Estimated by a model fitted to DFT

Pt$_{2}$Ge(10$\bar{1}$1) on a CaO$_{2}$(001) substrate | ML-estimated r2SCAN+rVV10 (remark: this method failed a lab check: work of separation) | work of separation 1.1 J/m²
Fm-3m Co(100) on Immm K2PtS2(001) | ML-estimated r2SCAN+rVV10 (remark: this method failed a lab check: work of separation) | work of separation 0.4 J/m²
ScGe(111) on a CuGaSe$_{2}$(103) substrate | ML-estimated r2SCAN+rVV10 (remark: this method failed a lab check: work of separation) | work of separation 1.4 J/m²
CuMnAs(001) on a Ti$_{6}$Ge$_{5}$(010) substrate | ML-estimated r2SCAN+rVV10 | work of separation 3 J/m²
Ti$_{2}$O$_{3}$(11$\bar{2}$0) on a MnPt(101) substrate | ML-estimated r2SCAN+rVV10 | work of separation 2.3 J/m²
TbMg(100) on a Ca$_{3}$WO$_{6}$(010) substrate | ML-estimated r2SCAN+rVV10 (remark: this method failed a lab check: work of separation) | work of separation 2.3 J/m²
SnO$_{2}$(100) on an InI(001) substrate | ML-estimated r2SCAN+rVV10 | work of separation 0.6 J/m²
WSi$_{2}$(101) on a Mo$_{3}$B$_{2}$(110) substrate | ML-estimated r2SCAN+rVV10 | work of separation 5.3 J/m²